# Values estimated by a neural network for real and hypothetical materials

[ML-r²SCAN and r²SCAN+rVV10] LiUO₂(AsO₄)·4H₂O [#85]: ε_s = 6.00
[ML-DFT (r2SCAN)] InLaN₂ [#122]: ε_s = 20.8
[ML-DFT (r2SCAN)] OsMnTaSi [#216]: ε_s = 51.1
[ML-PBEsol+U] Nb₃Mn₂O₈ [#12]: ε_s = 22.4
[ML-r²SCAN and r²SCAN+rVV10] Na2Se5 [Cc]: ε_s = 11.4
[ML-DFT (r2SCAN)] BaY₆Si₃Al₆O₂₄F₂ [#156]: ε_s = 12.4
[ML-r²SCAN and r²SCAN+rVV10] Tl2SeBr6 [Fm-3m]: ε_s = 23.2
[ML-DFT (r2SCAN)] Cr₄Mg₈Ca₃SrP₄N₁₂ [#2]: ε_s = 18.3
[ML-DFT (r2SCAN)] BaSr3TaAl5Si2O18 [P21]: ε_s = 9.1
[ML-r²SCANh] Al2GeS4 [R-3m]: ε_s = 23.2
[ML-r²SCAN+U and HSE06] MoPuPaO₆ [#163]: ε_s = 21.1
[ML-DFT (r2SCAN)] Ca6B2As3N3 [P2221]: ε_s = 13.9